Within ML-r2SCAN+rVV10, 2L-CsHg₅Cl₁₁ (remark: this method failed a lab check) is found to have a W_sep of 0.375 J/m2. TiZr₂O₆ in P4₂/mnm was studied in ML-HSE06, where its total (electronic + ionic) dielectric constant equals 72. α-FeSi2 on Ge(110) was studied in ML-r2SCAN, where its areal energy density of the interface equals 1.57 J/m2. AgRb₂P in Cmcm was studied in ML-r2SCAN, where its ion-clamped dielectric constant equals 5.83. Within ML-r2SCAN, TiCo₄S₈ in C2/m (remark: without LO-TO splitting) is found to have a maximum zone-center phonon frequency (no LO-TO splitting) of 403 cm-1. Co₆Li in P6/mmm was studied in ML-r2SCAN+rVV10, quasi-harmonic to first order, where its average linear CTE at 300 K (r2SCAN) equals 13.8 ×10⁻⁶ K⁻¹. glassy SiLaTaTiOx (Si:La:Ta:Ti = 34:23:22:21) was studied in an ML model of a learned potential, where its dens. equals 4.89 g/cm^3. Within ML-HSE06 + spin-orbit coupling, the Al₀.₉₃₇₅Ga₀.₀₆₂₅As₀.₅P₀.₅–InₓGa₁₋ₓAs (x = 0.125) heterointerface, pseudomorphic on InP(001) (remark: this method failed a lab check) is found to have a conduction band offset (In₀.₁₂₅Ga₀.₈₇₅As relative to Al₀.₉₃₇₅Ga₀.₀₆₂₅As₀.₅P₀.₅) of -0.28 eV. glassy W–Si–B (6 at.% W, 18 at.% Si and 76 at.% B) was studied in ML-r2SCAN (remark: a learned potential made the glass), where its dens. equals 5.58 g/cm^3. the orthorhombic CsCuO (100)/hexagonal WSe₂ (0001) heterojunction was studied in ML-r2SCAN+rVV10 with HSE06 band edges, where its valence band offset (CsCuO relative to WSe₂) equals 0.68 eV. a Zr₂Ag/InP (100) Schottky junction was studied in ML-r2SCAN, where its areal energy density of the interface equals -1.42 J/m2. Within ML-r2SCAN+rVV10, Tl6Hg2Pb4I9Cl5 in R-3m is found to have an electron effective mass m* of 0.44 m0.